Estimates from a network trained on simulations for known or invented materials (not first-principles results):

ML-r²SCAN+rVV10 predicts that In5Np2Li2CsCl20 (Imma, #74) has a predicted minimum vertical band gap in the presence of SOC of 1.05 eV.

ML-r²SCAN gives Nb7GeNO18 (P1, #1) a predicted minimum vertical band gap in the presence of SOC of 2.57 eV.

ML-HSE06 gives K4Rb2Na3H18Rh3 (Pnma, #62) a predicted minimum vertical band gap in the presence of SOC of 3.97 eV.

ML-r²SCAN+rVV10 gives Sb14H14IN3 (P-1, #2) a predicted minimum vertical band gap in the presence of SOC of 0.97 eV.

ML-r²SCAN predicts that the calcium mercury fluoride Ca2HgF6 (Immm, #71) has a predicted minimum vertical band gap in the presence of SOC of 3.73 eV.

ML-HSE06 predicts that intermetallic TaNbPd2Ga2 (Pm, #6) has a predicted minimum vertical band gap in the presence of SOC of 0.83 eV.

ML-r²SCAN gives CaNaB5O9 (P21/c, #14) a predicted minimum vertical band gap in the presence of SOC of 6.13 eV.

ML-HSE06 gives the lithium molybdenum sulfide Li2Mo3S4 (P1, #1) a predicted minimum vertical band gap in the presence of SOC of 2.25 eV.

ML-HSE06 predicts that TaCu3TeSe2S (Cm, #8) has a predicted minimum vertical band gap in the presence of SOC of 2.65 eV.

ML-HSE06 predicts that C4H6B12Cs2I12N2 (C2/m, #12) has a predicted minimum vertical band gap in the presence of SOC of 2.80 eV.

ML-r²SCAN gives AlScTeO6 (P-31c, #163) a predicted minimum vertical band gap in the presence of SOC of 4.22 eV.

ML-GW (G₀W₀@HSE06) gives Ag2GeO2 (Immm, #71) a predicted minimum vertical band gap in the presence of SOC of 2.17 eV.

ML-HSE06 gives CsScPbBr6 (P312) a predicted minimum vertical band gap in the presence of SOC of 3.92 eV.

ML-HSE06 predicts that In2Li2Te3Se (C2, #5) has a predicted minimum vertical band gap in the presence of SOC of 2.03 eV.

ML-HSE06 predicts that the rubidium sodium hafnium selenide RbNaHfSe3 (Cmcm, #63) has a predicted minimum vertical band gap in the presence of SOC of 2.29 eV.

ML-HSE06 predicts that Sr8As5Br (I-4, #82) has a predicted minimum vertical band gap in the presence of SOC of 1.90 eV.

ML-HSE06 gives YTeCl (P3m1) a predicted minimum vertical band gap in the presence of SOC of 2.73 eV.

ML-HSE06 predicts that ZrTeS3 (Pnma, #62) has a predicted minimum vertical band gap in the presence of SOC of 1.37 eV.

ML-r²SCAN gives Ag3TeF7 (Cmc21, #36) a predicted minimum vertical band gap in the presence of SOC of 2.60 eV.

ML-HSE06 gives Sm2Ge2O7 (C2/m, #12) (remark: 4f levels left out) a predicted minimum vertical band gap in the presence of SOC of 5.78 eV.

ML-HSE06 predicts that C5H12GaN (P21/c, #14) has a predicted minimum vertical band gap in the presence of SOC of 6.25 eV.

ML-r²SCAN gives K2Si2PdO6 (C2/m, #12) a predicted minimum vertical band gap in the presence of SOC of 2.12 eV.

ML-r²SCAN predicts that the sodium silver tantalum telluride NaAgTa2Te4 (P-3m1, #164) has a predicted minimum vertical band gap in the presence of SOC of 0.63 eV.

ML-GW (G₀W₀@r²SCAN) predicts that ZnNa2SiTe4 (P-1, #2) has a predicted minimum vertical band gap in the presence of SOC of 2.39 eV.

ML-GW (G₀W₀@r²SCAN) gives TiSn3W2O14 (P1) a predicted minimum vertical band gap in the presence of SOC of 3.84 eV.

ML-r²SCAN gives GaMg9As3N12 (Pmn21, #31) a predicted minimum vertical band gap in the presence of SOC of 2.82 eV.

ML-r²SCAN+rVV10 gives RbCs3I4 (Cmmm) a predicted minimum vertical band gap in the presence of SOC of 4.12 eV.

ML-HSE06 gives C18H14N4S3 (Cc, #9) a predicted minimum vertical band gap in the presence of SOC of 3.40 eV.

ML-HSE06 predicts that LiBaBiS3 (Pnma) has a predicted minimum vertical band gap in the presence of SOC of 1.62 eV.

ML-HSE06 predicts that NaTlSe2H2 (I4/m, #87) has a predicted minimum vertical band gap in the presence of SOC of 2.20 eV.

ML-r²SCAN predicts that the sodium thallium scandium oxide Na2TlScO4 (P2/m, #10) has a predicted minimum vertical band gap in the presence of SOC of 2.11 eV.

ML-r²SCAN gives the thallium strontium tantalum oxide TlSr2Ta3O10 (P4/mmm, #123) a predicted minimum vertical band gap in the presence of SOC of 2.75 eV.